These calculated values have been blurred a little, so none is exact

HfZrO4 (Pc, monoclinic), defect pair of H in an interstitial position and a La-for-Zr substitution, alloy in an ordered configuration; approximate hybrid DFT (HSE06) (remark: the host may rearrange around La_Zr–H_i(+2); the host may rearrange around La_Zr(+2)); association energy (Fermi level at the host's own trapped hole's level, energy cost of separating the pair) -0.12 eV
molybdenite (MoS2) (P63/mmc, hexagonal), defect pair of H in an interstitial position and a Ta-for-Mo substitution; approximate hybrid DFT (HSE06); association energy (Ta_Mo^- + H_i^+ → (Ta_Mo-H_i)^0, energy cost of separating the pair) 0.33 eV
zinc-blende SiGe, defect pair of a Ga-for-Si substitution and a Ga-for-Si substitution, alloy in an ordered configuration; approximate hybrid DFT (HSE06); association energy (neutral defects, energy cost of separating the pair) 0.41 eV
β-Si3N4, defect pair of H in an interstitial position and a B-for-Si substitution; approximate hybrid DFT (HSE06); association energy (B_Si^- + H_i^+ → (B_Si-H_i)^0, energy cost of separating the pair) 0.86 eV
baddeleyite (ZrO2), defect pair of a La-for-Zr substitution and a C-for-O substitution; approximate hybrid DFT (HSE06) (remark: the host may rearrange around C_O–La_Zr(+5); C_O–La_Zr(+5) may not be converged; C_O(+6) may not be converged); association energy (C_O^6+ + La_Zr^- → (C_O-La_Zr)^5+, energy cost of separating the pair) 2.05 eV
sapphire (Al2O3), defect pair of a N-for-O substitution and a Ga-for-Al substitution; approximate hybrid DFT (HSE06); association energy (Ga_Al^0 + N_O^2+ → (Ga_Al-N_O)^2+, energy cost of separating the pair) 0.22 eV
ferroelectric orthorhombic HfO2, defect pair of a Ti-for-Hf substitution and a Si-for-Hf substitution; approximate hybrid DFT (HSE06) (remark: the host may rearrange around Si_Hf–Ti_Hf(+2)); association energy (Si_Hf^+ + Ti_Hf^+ → (Si_Hf-Ti_Hf)^2+, energy cost of separating the pair) 0.28 eV
InGaZnO4 (P2/m), Sn on Ga's site next to a vacancy of In, an ordered alloy; approximate hybrid DFT (HSE06) (remark: Sn_Ga–v_In(-1) can rearrange into a lower defect; Sn_Ga–v_In can rearrange into a lower defect); association energy (Sn_Ga^+ + Vac_In^2- → (Sn_Ga-Vac_In)^-, energy cost of separating the pair) 0.82 eV
GaN, defect pair of a N vacancy defect and an O-for-N substitution; approximate hybrid DFT (HSE06); association energy (O_N^+ + Vac_N^- → (O_N-Vac_N)^0, energy cost of separating the pair) 1.14 eV
AlN, defect pair of a Zr-for-Al substitution and a Ti-for-Al substitution; approximate hybrid DFT (HSE06); association energy (Ti_Al^0 + Zr_Al^0 → (Ti_Al-Zr_Al)^0, energy cost of separating the pair) 0.47 eV
hexagonal La2O3 (P-3m1, trigonal), defect pair of a La vacancy defect and a Hf-for-La substitution; approximate hybrid DFT (HSE06) (remark: the host may rearrange around v_La(0)); association energy (Hf_La^+ + Vac_La^0 → (Hf_La-Vac_La)^+, energy cost of separating the pair) 0.65 eV
C-type Sc2O3, oxygen divacancy; approximate hybrid DFT (HSE06); association energy (Vac_O^+ + Vac_O^2+ → (Vac_O-Vac_O)^3+, energy cost of separating the pair) 0 eV